Learned estimates of DFT results (not simulated directly)

At the ML-r²SCAN+rVV10 level, CuAu(101) in contact with C54-structured titanium disilicide (010) (remark: this method failed a lab check) shows a work of separation of 2.72 J/m². At the ML-r²SCAN+rVV10 level, Mo(110) on TiB(210) (FeB structure) (remark: this method failed a lab check) shows a work of separation of 4.81 J/m².